Pnma Cr3C2(001) on P4/mbm Mo3B2(100) by ML-r2SCAN+rVV10 => work function of Cr3C2 minus that of Mo3B2 0.4 eV